Provenance: each value below was estimated by a machine-learned model emulating the named method, and none was calculated or measured. Some random noise has been added.

In this work, the pair dissociation energy (energy needed to split the neutral pair into isolated neutral defects) for Ge (Fd-3m) with substitutional Co on the Ge site sitting right next to the Cu_i defect at the ML-HSE06 level is 1.89 eV.
ML-HSE06 puts the pairwise binding energy for a defect pair in germanium with an interstitial S atom next to Li occupying one Ge site (remark: all defects neutral) at about 2.2 eV.
ML-HSE06 predicts the pair binding energy for one Na atom in place of a host Ge atom paired with S occupying one Si site at nearest-neighbour distance in SiGe (remark: all defects neutral) to be 3.0 eV.
With the ML-HSE06 functional, the defect-pair binding energy for N on a host lattice site and one Ag atom in place of a host Ge atom in adjacent positions in the germanium lattice (remark: all defects neutral) works out to 1.8 eV.
